Neural-network predictions for real and hypothetical materials (not calculations):

Formula; Symmetry; Method; Electron effective mass [electron masses]
Na₃Li₃HoMn₃AgSe₈; Pmm2; ML-r²SCAN; 1.11
magnesium lead bromide (MgPb₂Br₆); C2/m; ML-r2SCAN+rVV10; 0.59
Ba6Y2Te3O18; Immm; ML-r²SCAN; 0.57
K3SF; Pm-3m; ML-r2SCAN+rVV10; 0.39
potassium copper iridium fluoride (K₂Cu₃IrF₁₂); R-3m; ML-r²SCAN; 12.9
rubidium copper bromide (Rb₂CuBr₅); I4₁/acd; ML-r2SCAN+rVV10; 0.94
IrPtRhSe₂Br₉; P2₁/c; ML-r2SCAN+rVV10; 3.9
Ba7SrSb4H4Pd4; P1; ML-r2SCAN+rVV10; 0.93
cesium rubidium potassium iodide (Cs₂RbK₃I₆); C2/m; ML-r2SCAN+rVV10; 0.35
calcium nickel niobium oxide (Ca₂NiNb₂O₈); C2/c; ML-r2SCAN+U; 5.6
Na3Np3CrGe3Br15; Imma; ML-r2SCAN+rVV10; 5.3
barium yttrium hafnium selenide (BaY₂Hf₄Se₁₂); P-31m; ML-r2SCAN+rVV10; 0.76
barium manganese niobium oxide (Ba₆MnNb₄O₁₈); R-3m; ML-r²SCAN; 4.9
K3PaSe8; I-42m; ML-r2SCAN+rVV10; 10.3
sodium indium tungsten oxide (NaInW₂O₈); R-3; ML-r2SCAN+rVV10, without spin-orbit coupling, over all directions; 4.9
In7AlAs8; P-42m; ML-r²SCAN; 0.050